Machine-learning estimates, not calculations

Task: estimate the ML-estimated r2SCAN+rVV10 result for rhombohedral Bi (0001) on a tetragonal ZnF2 (100) substrate (remark: this method failed a lab check: work of separation).
Answer: work of separation W_sep 0.32 J m-2